Compound	Space group	Method	Lightness in the CIE L*a*b* color space
Ca4VAu5	P4/mmm	ML-DFT-r2SCAN	78.6